Calculated results with some random noise added

formula, symmetry, case, functional, remark, result
α-quartz SiO2, P3221, Mg_Si-Sn_Si complex, approximate HSE06, the host may rearrange around Mg_Si–Sn_Si(0), energy of the 0/-1 transition below the conduction band bottom 4.4 eV
"In0.5Ga0.5As, with In and Ga in alternate (001) planes (the real alloy is mostly random)", -, Be in place of one Ga atom paired with a vacancy on the In site, approximate HSE06, Be_Ga–v_In(0) can rearrange into a lower defect; the host may rearrange around Be_Ga–v_In(0); Be_Ga–v_In can rearrange into a lower defect, energy of the 0/-2 transition below the conduction band bottom -0.22 eV
alpha-Al2O3, -, C substituting for O paired with substitutional C on the Al site at nearest-neighbour distance, approximate HSE06, C_Al–C_O(+5) may not be converged; the host may rearrange around C_Al–C_O(+4); the host may rearrange around C_Al–C_O(+5); a level of C_Al–C_O may be missing, +5/+4 transition level relative to the CBM (downward) 6.76 eV
wurtzite AlN, -, Mg on Al's site next to Mg on Al's site, approximate HSE06, -, 0/-1 transition level relative to the CBM (downward) 4.87 eV
cubic ZnTe, -, complex of P at a Te site and a vacant Zn site, approximate HSE06, P_Te–v_Zn can rearrange into a lower defect, -1/-2 thermodynamic level below the CBM 1.99 eV
bixbyite In2O3, -, W on In's site next to interstitial H, approximate HSE06, at or just beyond a band edge in HSE06, ε(+3/+1) measured down from the conduction band edge -0.08 eV
rock-salt MgO, -, nearest-neighbour configuration of N substituting for O and a vacancy on the O sublattice, approximate HSE06, N_O–v_O(+5) may not be converged, +5/+2 thermodynamic level below the CBM 6.7 eV
"zircon, ZrSiO4", -, nearest-neighbour configuration of the N-on-O substitution and Y at a site normally held by Zr, approximate HSE06, the host may rearrange around N_O–Y_Zr(+1), CBM-referenced depth of ε(+1/0) 4.86 eV
wurtzite GaN, -, Mn_Ga-S_N pair, approximate HSE06, -, +2/+1 level below the conduction band minimum 2.88 eV
C-type Sc2O3, -, H_i interstitial, approximate HSE06, -, transition level below conduction band (+1/-1) 2.08 eV
monoclinic HfO2, P21/c, substitutional W on the Hf sublattice next to interstitial H, approximate HSE06, -, distance of the +2/+1 level below the conduction band 2.62 eV
monoclinic ZrO2, P21/c, N on O's site next to interstitial H, approximate HSE06, N_O–H_i(+5) may not be converged, transition level below conduction band (+5/+2) 4.08 eV
β-Si3N4, P63/m, Zr on Si's site, approximate HSE06, some electrons of Zr_Si(-2) may be the host's own, distance of the -1/-2 level below the conduction band 1.44 eV
"crystalline InGaZnO4, with Ga and Zn ordered in rows", -, Sn on In's site next to W on In's site, approximate HSE06, at or just beyond a band edge in HSE06, +2/+1 thermodynamic level below the CBM -0.35 eV